Estimates from a network trained on simulations for known or invented materials.

When orthorhombic NbCu2KS4 (#40) is calculated with ML-HSE06, the predicted band gap is 2.8 eV.
We ran ML-HSE06 on rhombohedral NiZn2Cs3F9 (#166) and found that its predicted band gap is 6.3 eV.